Properties predicted by machine learning for real and hypothetical materials:

According to ML-HSE, triclinic C₁₄H₁₂N₂O₄ (P1̄) has a predicted band gap E_g of 3.39 eV. At the ML-GGA-PBEsol level, the (101̄1) facet of trigonal LaHf₂N₃ (P3̄m1) shows a work function Φ of 2.41 eV. According to ML-r²SCAN, the interface between crystalline Ir and amorphous HfSiO₄ (remark: a learned potential made the glass) has an unrelaxed work of adhesion of 0.74 J m-2. According to ML-HSE, triclinic GaTi₈Nb₈Sb₇O₄₈ (P1) has a predicted band gap E_g of 3.43 eV.